{"compound": "rhombohedral Li₈CeSe₆", "space_group": "R-3, no. 148", "method": "ML-HSE06 hybrid DFT", "predicted band gap [eV]": 2.13}
{"compound": "Fm-3m Al(100) on P21/m ZrSe3(001)", "method": "ML-r2SCAN+rVV10 with HSE06 band edges", "remark": "this method failed a lab check", "n-type Schottky barrier [eV]": 0.20}
{"compound": "monoclinic Y₃Ni₄In₂", "space_group": "C2/m, no. 12", "method": "ML-r2SCAN, quasi-harmonic to first order", "average linear CTE at 300 K (r2SCAN) [ppm/°C]": 12.7}
{"compound": "hexagonal ScYH₂I₄", "space_group": "P-6m2, no. 187", "method": "ML-HSE06 hybrid DFT", "predicted band gap [eV]": 2.87}
{"compound": "β-In₀.₂₅Al₀.₇₅GaO₃/β-In₀.₅Al₁.₅O₃ heterojunction grown on β-Al₁.₂₅In₀.₅Ga₀.₂₅O₃(−201)", "method": "an ML model of a dielectric-dependent hybrid+SOC", "remark": "this method failed a lab check", "valence band discontinuity ΔE_v (positive if higher in β-Al₀.₇₅In₀.₂₅GaO₃) [eV]": 0.13}
{"compound": "orthorhombic BT2 (BaTi₂O₅)", "space_group": "Pnma, no. 62", "method": "ML-r2SCANh", "static dielectric constant ε_0": 18.4}
{"compound": "Ge₆₂Se₃₈ glass", "method": "ML-r2SCAN+rVV10", "remark": "a learned potential made the glass", "energy of formation from the elements [eV/atom]": -0.02}
{"compound": "orthorhombic CaSc₂S₄", "space_group": "Cmcm, no. 63", "system": "(131) face", "method": "ML-r2SCAN meta-GGA", "r2SCAN-calculated adsorption energy E_ads for H₂O [eV]": -1.07}